| formula | symmetry | functional | shear modulus G [GPa] |
|---|---|---|---|
| orthorhombic Zn₄Fe₉Te₉Pd₂₈ | Cmmm, #65 | ML-GGA-PBEsol | 39 |